Estimated by a model fitted to DFT

ML-estimated HSE06 gives the first-neighbour pair formed by a single Mn interstitial and Sc at a site normally held by Hf in m-HfO2 (remark: shallow levels aren't counted) a position of the 0/-1 level above the VBM of 3.75 eV.
estimated HSE06 gives a complex of the Ga-on-Si substitution and Cl at a site normally held by Si at nearest-neighbour separation in silicon (remark: shallow levels aren't counted) a ε(+1/0) above the valence band maximum of 0.91 eV.
surrogate HSE06 predicts that interstitial O as a nearest neighbour of the Ge-on-Zr substitution in HfZrO4 [Pc] (an ordered alloy) (remark: shallow levels aren't counted) has a 0/-2 thermodynamic level (from VBM) of 2.32 eV.